Neither calculated nor measured, every value below is a machine-learned model's estimate of what the named method would find. Some random noise has been added.

As for La2O3 with one Ca atom in place of a host La atom sitting right next to an interstitial C atom (remark: all defects neutral), the pairwise binding energy with surrogate HSE06 comes out at about 2.0 eV.
Going by surrogate HSE06, the defect-defect binding energy for a defect pair in 3C-SiC with substitutional F on the C site next to a single Ga atom replacing Si (remark: all defects neutral) should be 3.30 eV.
In the surrogate HSE06 description of Ni occupying one In site in the first coordination shell of substitutional Au on the In site in InP (F-43m), the pair dissociation energy (energy needed to split the neutral pair into isolated neutral defects) is 0.0 eV.
The entry for H occupying one S site next to an interstitial Nb atom in WS2 (P63/mmc) (remark: all defects neutral) records the surrogate HSE06 binding energy as 2.1 eV.
Within the surrogate HSE06 approximation, the association energy (energy released on pairing, with all species neutral) for a complex of one Se atom in place of a host O atom and a vacant O site at nearest-neighbour separation in rutile SnO2 takes the value about 0.7 eV.
Here the defect-defect binding energy for the nearest-neighbour configuration of an extra Pd atom between lattice sites and S at a site normally held by C in 3C-SiC (remark: all defects neutral) is given by surrogate HSE06 as about 1.4 eV.
Surrogate HSE06 neutral-pair binding energy for θ-Al2O3 containing the Al interstitial and an extra B atom between lattice sites as nearest neighbours: 1.19 eV.
